Surrogate-model predictions

According to ML-HSE06, Ag on Si's site next to S on Si's site in diamond cubic Si in Fd-3m has a binding energy (positive if they attract) (Ag_Si(-1) + S_Si(+1) → Ag_Si–S_Si(0)) of 2.31 eV.
According to ML-estimated HSE06, the Co$_{i}$-Li$_{i}$ associate in α-aluminum oxide in R-3c, rhombohedral has a binding energy (positive if they attract) (Fermi level at the conduction band's bottom) of 0.73 eV.
At the ML-predicted HSE06 level, the Cu$_{i}$-Cu$_{i}$ associate in monoclinic hafnia in P2$_1$/c, monoclinic shows a binding energy (positive if they attract) (Cu_i(-1) + Cu_i(-1) → Cu_i–Cu_i(-2)) of 0.46 eV.
At the surrogate HSE06 level, Br on O's site next to a vacancy of O in hexagonal La2O3 in P-3m1 shows a binding energy (positive if they attract) (Fermi level at the conduction band's bottom) of 0.63 eV.
According to ML-estimated HSE06, Be on Zr's site next to interstitial H in monoclinic ZrO2 in P21/c has a binding energy (positive if they attract) (Be_Zr(0) + H_i(+1) → Be_Zr–H_i(+1)) of 0.97 eV.
At the estimated HSE06 level, the Ag$_{La}$-V$_{Al}$ associate in rhombohedral LAO in R-3c, rhombohedral shows a binding energy (positive if they attract) (Ag_La(-2) + v_Al(-1) → Ag_La–v_Al(-3)) of 0.51 eV.
According to estimated HSE06, the Hf$_{Al}$-Sr$_{Al}$ associate in wurtzite aluminum nitride in P6$_3$mc, hexagonal has a binding energy (positive if they attract) (Hf_Al(0) + Sr_Al(-1) → Hf_Al–Sr_Al(-1)) of 0.26 eV.
At the ML-predicted HSE06 level, the Y$_{Zn}$-F$_{i}$ associate in InGaZnO$_4$ (IGZO) in P2/m, monoclinic (ordered alloy) shows a binding energy (positive if they attract) (between neutral defects) of 3.01 eV.
At the surrogate HSE06 level, the Ru$_{C}$-Se$_{Si}$ associate in 3C-silicon carbide in F-43m, cubic shows a binding energy (positive if they attract) (between neutral defects) of 1.69 eV.
At the ML-predicted HSE06 level, interstitial Cr next to interstitial H in β-Ga2O3 in C2/m shows a binding energy (positive if they attract) (Fermi level at the host's own trapped hole's level) of -0.9 eV.
According to surrogate HSE06, Li on Zr's site next to Si on O's site in HfZrO4 in Pc (an ordered alloy) has a binding energy (positive if they attract) (Li_Zr(-3) + Si_O(0) → Li_Zr–Si_O(-3)) of 1.03 eV.
According to ML-estimated HSE06, the N$_{P}$-Si$_{In}$ associate in zinc-blende indium(III) phosphide has a binding energy (positive if they attract) (N_P(0) + Si_In(+1) → N_P–Si_In(+1)) of -0.09 eV.
According to ML-estimated HSE06, As on Ga's site next to C on N's site in wurtzite GaN in P63mc has a binding energy (positive if they attract) (Fermi level at the conduction band's bottom) of 0.7 eV.